* amorphous W₁₃Ge₁₃Ga₃.₆O₇₀.₄: ML-r2SCAN with HSE06's shift (remark: a learned potential made the glass; this method failed a lab check) estimated Tauc gap 4.3 eV
* amorphous antimony-tellurium-sulfur (14 at.% Sb, 49 at.% Te and 37 at.% S): ML-r2SCAN with HSE06's shift (remark: a learned potential made the glass; this method failed a lab check) estimated Tauc gap 0.7 eV
* amorphous germanium-silicon-selenium (4 at.% Ge, 5 at.% Si and 91 at.% Se): ML-r2SCAN with HSE06's shift (remark: a learned potential made the glass; this method failed a lab check) estimated Tauc gap 1.5 eV
* amorphous Si₂₅.₅La₈.₄B₁O₆₅.₁: ML-r2SCAN with HSE06's shift (remark: a learned potential made the glass; this method failed a lab check) estimated Tauc gap 6.6 eV
* amorphous Hf₁₂.₉W₁₀La₈.₅O₆₈.₆: ML-r2SCAN with HSE06's shift (remark: a learned potential made the glass; this method failed a lab check) estimated Tauc gap 4.3 eV
* amorphous Si57S19B13P11 oxide: ML-r2SCAN with HSE06's shift (remark: a learned potential made the glass; this method failed a lab check) estimated Tauc gap 7.6 eV
* amorphous Ge38Te33Cu16Al13 oxide: ML-r2SCAN with HSE06's shift (remark: a learned potential made the glass; this method failed a lab check) estimated Tauc gap 3.9 eV
* amorphous Ti₂₄Ge₅.₇Hf₃.₇O₆₆.₇: ML-r2SCAN with HSE06's shift (remark: a learned potential made the glass; this method failed a lab check) estimated Tauc gap 4.1 eV
* amorphous Ta₁₀.₇Ti₁₀.₄Zr₆Si₄.₄O₆₈.₅: ML-r2SCAN with HSE06's shift (remark: a learned potential made the glass; this method failed a lab check) estimated Tauc gap 4.4 eV
* amorphous La80N20 oxide: ML-r2SCAN with HSE06's shift (remark: a learned potential made the glass; this method failed a lab check) estimated Tauc gap 3.9 eV
* amorphous La₂₈Ba₉.₅Hf₃.₇O₅₈.₈: ML-r2SCAN with HSE06's shift (remark: a learned potential made the glass; this method failed a lab check) estimated Tauc gap 4.7 eV
* amorphous Hf59Mo16Ta14Al11 oxide: ML-r2SCAN with HSE06's shift (remark: a learned potential made the glass; this method failed a lab check) estimated Tauc gap 4.1 eV
* amorphous In₁₉.₆B₁₄.₈La₅.₆O₆₀: ML-r2SCAN with HSE06's shift (remark: a learned potential made the glass; this method failed a lab check) estimated Tauc gap 3.6 eV
* amorphous Si96Al4 oxynitride with 23% N: ML-r2SCAN with HSE06's shift (remark: a learned potential made the glass; this method failed a lab check) estimated Tauc gap 5.8 eV
* amorphous scandium-indium-tellurium-selenium (38 at.% Sc, 19 at.% In, 22 at.% Te and 21 at.% Se): ML-r2SCAN with HSE06's shift (remark: a learned potential made the glass; this method failed a lab check) estimated Tauc gap 1.6 eV
* amorphous B60As40 oxide: ML-r2SCAN with HSE06's shift (remark: a learned potential made the glass; this method failed a lab check) estimated Tauc gap 5.6 eV
* amorphous Si₁₇Ti₁₀B₇.₆O₆₅.₄: ML-r2SCAN with HSE06's shift (remark: a learned potential made the glass; this method failed a lab check) estimated Tauc gap 4.8 eV
* amorphous Hf₁₉.₁Mg₉.₉Al₉.₂O₆₁.₈: ML-r2SCAN with HSE06's shift (remark: a learned potential made the glass; this method failed a lab check) estimated Tauc gap 5.7 eV
* amorphous antimony-phosphorus-tellurium (73 at.% Sb, 9 at.% P and 18 at.% Te): ML-r2SCAN with HSE06's shift (remark: a learned potential made the glass; this method failed a lab check) estimated Tauc gap 0.3 eV
* amorphous tantalum-germanium-selenium (86 at.% Ta, 7 at.% Ge and 7 at.% Se): ML-r2SCAN with HSE06's shift (remark: a learned potential made the glass; this method failed a lab check) estimated Tauc gap 2.8 eV
* amorphous Si₁₇.₁Zn₁₂Ca₆.₂P₃.₅O₆₁.₂: ML-r2SCAN with HSE06's shift (remark: a learned potential made the glass; this method failed a lab check) estimated Tauc gap 5.0 eV
* amorphous Al₂₆.₈Hf₈.₅Si₅.₃O₄₂.₈N₁₆.₆: ML-r2SCAN with HSE06's shift (remark: a learned potential made the glass; this method failed a lab check) estimated Tauc gap 4.5 eV
* amorphous Si48Al36B16 oxide: ML-r2SCAN with HSE06's shift (remark: a learned potential made the glass; this method failed a lab check) estimated Tauc gap 6.7 eV
* amorphous Al₂₅.₆Zr₁₁.₃Y₄.₃La₂.₂O₂₈.₃N₂₈.₃: ML-r2SCAN with HSE06's shift (remark: a learned potential made the glass; this method failed a lab check) estimated Tauc gap 3.7 eV
* amorphous Lu₂₁.₆Ta₁₁.₂K₄.₅O₆₂.₇: ML-r2SCAN with HSE06's shift (remark: a learned potential made the glass; this method failed a lab check) estimated Tauc gap 5.0 eV
* amorphous iron-germanium-arsenic-antimony (26 at.% Fe, 13 at.% Ge, 50 at.% As and 11 at.% Sb): ML-r2SCAN with HSE06's shift (remark: a learned potential made the glass; this method failed a lab check) estimated Tauc gap 1.4 eV
* amorphous Zn₂₆.₄La₁₁Ti₆.₆O₅₆: ML-r2SCAN with HSE06's shift (remark: a learned potential made the glass; this method failed a lab check) estimated Tauc gap 3.8 eV
* amorphous Si₃₀.₈Y₆.₆Al₃.₇O₂₂.₄N₃₆.₅: ML-r2SCAN with HSE06's shift (remark: a learned potential made the glass; this method failed a lab check) estimated Tauc gap 4.6 eV
* amorphous Zr₂₂La₆.₅Ti₅.₉O₆₅.₆: ML-r2SCAN with HSE06's shift (remark: a learned potential made the glass; this method failed a lab check) estimated Tauc gap 4.6 eV
* amorphous As20Se51Te29: ML-r2SCAN with HSE06's shift (remark: a learned potential made the glass; this method failed a lab check) estimated Tauc gap 1.0 eV
* amorphous Hf51Ba26B23 oxynitride with 50% N: ML-r2SCAN with HSE06's shift (remark: a learned potential made the glass; this method failed a lab check) estimated Tauc gap 3.4 eV
* amorphous Ge29Te48Se11S12: ML-r2SCAN with HSE06's shift (remark: a learned potential made the glass; this method failed a lab check) estimated Tauc gap 0.8 eV